crystal, functional, remark, per-atom formation energy [eV/atom]
amorphous As₁₁S₈₉, ML-r²SCAN+D3, a learned potential made the glass, 0.02
amorphous Ge₁₉Si₈As₂₈Te₄₅, ML-r²SCAN+D3, a learned potential made the glass, 0.07
amorphous As₃₀Se₆₀S₁₀ (at.%), ML-r²SCAN+D3, a learned potential made the glass, 0.01
amorphous (Al₂O₃)₀.₃₅(La₂O₃)₀.₂₁₁(SiO₂)₀.₃₇₄(Y₂O₃)₀.₀₆₅, ML-r2SCAN, a learned potential made the glass, -3.32
amorphous Sc55Mg45 oxynitride with 10% N, ML-r2SCAN, a learned potential made the glass, -2.97
amorphous Ga₁₆As₃₇Te₂₃Se₂₄, ML-r²SCAN+D3, a learned potential made the glass, -0.12
amorphous (Ta₂O₅)₀.₆₃(Al₂O₃)₀.₃₇, ML-r2SCAN, a learned potential made the glass, -2.98
amorphous Sb16As12Te72, ML-r²SCAN+D3, a learned potential made the glass, 0.07